F in the Ag matrix (T = 650 K) by ML-r2SCAN => free energy change per solute atom on segregation from the bulk to grain boundaries -0.61 eV
Ti in the Au matrix (T = 500 K) by ML-r2SCAN => free energy change per solute atom on segregation from the bulk to grain boundaries -0.14 eV
Mn in Mo at 550 K by ML-r2SCAN => free energy change per solute atom on segregation from the bulk to grain boundaries -0.40 eV
C in the Rh matrix (T = 900 K) by ML-r2SCAN => free energy change per solute atom on segregation from the bulk to grain boundaries -0.72 eV
Mo in the Co matrix (T = 900 K) by ML-r2SCAN => free energy change per solute atom on segregation from the bulk to grain boundaries -0.27 eV
V in the Pd matrix (T = 500 K) by ML-r2SCAN => free energy change per solute atom on segregation from the bulk to grain boundaries -0.10 eV
Li in W at 700 K by ML-r2SCAN => free energy change per solute atom on segregation from the bulk to grain boundaries -0.82 eV
Au in the Al matrix (T = 850 K) by ML-r2SCAN => free energy change per solute atom on segregation from the bulk to grain boundaries -0.43 eV